Predictions of a model fitted to DFT for real and hypothetical materials:

Compound & Theory & Remark & Metal gate effective work function [eV] \\
\hline
crystalline W$_{3}$CoN$_{4}$ on top of a-Al$_{2}$O$_{3}$ & ML-r2SCAN meta-GGA & a learned potential made the glass; this method failed a lab check & 4.93 \\
Hf$_{3}$Lu on top of a-Al$_{2}$O$_{3}$ & ML-r2SCAN meta-GGA & a learned potential made the glass; this method failed a lab check & 3.53 \\